# Neural-network predictions (not calculations)

With ML-r2SCAN+rVV10 shifted to the HSE06 gap, we obtain for Rb4InI5 (I4) a Δn at 589 nm of 0.027. With ML-r2SCAN+rVV10 shifted to the HSE06 gap, we obtain for C13H16I2O4 (P-1) a Δn at 589 nm of 0.28. With ML-r2SCAN shifted to the HSE06 gap, we obtain for SrPuNb2O8 (C2/m) a Δn at 589 nm of 0.101. Calculations on Ag2Mn(AsO4)2 (P-1) with ML-r2SCAN+U shifted to the HSE06 gap yield a Δn at 589 nm of 0.124. With ML-r2SCAN+rVV10 shifted to the HSE06 gap, we obtain for Ba2GeI6 (P-31m) a Δn at 589 nm of 0.070. Calculations on MgCr2TiO6 (R3) with ML-r2SCAN+U shifted to the HSE06 gap yield a Δn at 589 nm of 0.030. With ML-r2SCAN+U shifted to the HSE06 gap, we obtain for Mn3CoSn2RuO13 (P-1) a Δn at 589 nm of 0.62. With ML-r2SCAN shifted to the HSE06 gap, we obtain for MoTeF6 (P21/c) a Δn at 589 nm of 0.147. With ML-r2SCAN+rVV10 shifted to the HSE06 gap, we obtain for Cs6Ca2Yb4SnBi2Sb3 (P1) a Δn at 589 nm of 0.234. With ML-r2SCAN+rVV10 shifted to the HSE06 gap, we obtain for CuC10N3H9I2 (C2) a Δn at 589 nm of 0.44. Calculations on SiSe2Cl (P21/c) with ML-r2SCAN+rVV10 shifted to the HSE06 gap yield a Δn at 589 nm of 0.32. Calculations on In2Ge3MoN8 (R3c) with ML-r2SCAN shifted to the HSE06 gap yield a Δn at 589 nm of 0.151. Calculations on BaAgAuGeS4 (C2) with ML-r2SCAN+rVV10 shifted to the HSE06 gap yield a Δn at 589 nm of 0.221. With ML-r2SCAN shifted to the HSE06 gap, we obtain for Ca3Mg9H4Br2N6 (R-3) a Δn at 589 nm of 0.025. With ML-r2SCAN+rVV10 shifted to the HSE06 gap, we obtain for Na3GeSe3 (C2/m) a Δn at 589 nm of 0.103. With ML-r2SCAN shifted to the HSE06 gap, we obtain for Rb3HfF7 (Cm) a Δn at 589 nm of 0.0041. Calculations on IrSiS (P21/c) with an ML model of an independent-particle absorption spectrum (r2SCAN, shifted to HSE06's gap) yield a Δn at 589 nm of 0.42. Calculations on C13H15N3O2 (P21/m) with ML-r2SCAN+rVV10 shifted to the HSE06 gap yield a Δn at 589 nm of 0.46. With ML-r2SCAN shifted to the HSE06 gap, we obtain for Ba2SnTe3 (P-1) a Δn at 589 nm of 0.46. Calculations on RbMnIrO6 (C2) with ML-r2SCAN+U shifted to the HSE06 gap yield a Δn at 589 nm of 1.20. With ML-r2SCAN shifted to the HSE06 gap, we obtain for Sr2RuF8 (C2/m) a Δn at 589 nm of 0.063. Calculations on Cr(IO3)(SeO3) (P3) with ML-r2SCAN+U shifted to the HSE06 gap yield a Δn at 589 nm of 0.170. Calculations on SrAgScSe3 (Cmcm) with ML-r2SCAN+rVV10 shifted to the HSE06 gap yield a Δn at 589 nm of 0.176. Calculations on AgBrF6 (P42/mcm) with ML-r2SCAN shifted to the HSE06 gap yield a Δn at 589 nm of 0.090. Calculations on Ba5Ti2Cr7O20 (R3m) with ML-r2SCAN+U shifted to the HSE06 gap yield a Δn at 589 nm of 0.154. Calculations on C14H14ICrO4 (P-1) with ML-r2SCAN+rVV10 shifted to the HSE06 gap yield a Δn at 589 nm of 0.248. Calculations on Cs3Na2HgH2I5 (I-42m) with ML-r2SCAN+rVV10 shifted to the HSE06 gap yield a Δn at 589 nm of 0.027. With ML-r2SCAN+rVV10 shifted to the HSE06 gap, we obtain for ordered LiIn0.5Al0.5S2 (I-4) a Δn at 589 nm of 0.0156. Calculations on ordered TlSi0.5Ge0.5Te2 (I-42m) with ML-r2SCAN+rVV10 shifted to the HSE06 gap yield a Δn at 589 nm of 0.64. With ML-r2SCAN+rVV10 shifted to the HSE06 gap, we obtain for RbNdBaS3 (Cmcm) a Δn at 589 nm of 0.106. Calculations on SrIn2Se6 (Cmc21) with ML-r2SCAN+rVV10 shifted to the HSE06 gap yield a Δn at 589 nm of 0.55. Calculations on Ca2CoCl6 (P-31m) with ML-r2SCAN+U+rVV10 shifted to the HSE06 gap yield a Δn at 589 nm of 0.042.